Approximate values: calculated results with some random noise added.

Our approximate HSE06 hybrid DFT estimate of the migration barrier for 3D percolation for Ni interstitial migration in magnesia (Fm3̄m, #225, rock-salt, q=0) is 0.93 eV.
The value we adopt for the approximate r2SCAN meta-GGA E_seg,min of the Ti impurity in Ag at T = 450 K is -0.35 eV.
Approximate r2SCAN+rVV10 puts the separation work for orthorhombic Cu₂SnTe₃(010) grown on orthorhombic YAlO₃(001) (remark: this method failed a lab check: work of separation) at 0.39 J m⁻².
Within approximate r2SCAN meta-GGA, the single-vacancy formation energy for Au-vacancy-assisted migration of Au-site Ge in gold (Fm3̄m, #225, fcc) comes to about 0.5 eV.
If you need the separation work for tetragonal YSi₂(001) grown on cubic LiI(100) (remark: this method failed a lab check: work of separation), approximate r2SCAN+rVV10 gives about 0.6 J m⁻².
